Values estimated by a neural network for materials that may not exist (not first-principles results)

Crystal & Space group & Theory & Remark & κ$_{ph}$,min [W/m·K] \\
\hline
cubic Ba1 O12 Pd3 Ti4 & Im$\bar{3}$, #204 & ML-DFT (r2SCAN) & - & 1.79 \\
hexagonal Ca1 Cu1 Ga1 & P$\bar{6}$2m, #189 & ML-DFT (r2SCAN) & probably metallic, and in good metals electrons carry most of the heat & 0.721 \\
Sr6In3Ag5Ir3Pd3 & P3121 & ML-DFT (r2SCAN) & probably metallic, and in good metals electrons carry most of the heat & 0.445 \\
HfYTeO6 & P42nm & ML-r²SCAN+U & - & 1.24 \\